Machine-learning estimates, not calculations

We ran estimated HSE06 on F on O's site next to interstitial vanadium (V, which isn't a vacancy) in HfO2 (Pca21) (remark: shallow levels aren't counted) and found that its E(3+/4+) - E_VBM is 2.44 eV.
We ran ML-predicted HSE06 on an extra, interstitial F atom beside K replacing a Si atom in α-quartz SiO2 and found that its binding energy (attraction positive) for K_Si(-3) + F_i(-1) → K_Si–F_i(-4) is -0.84 eV.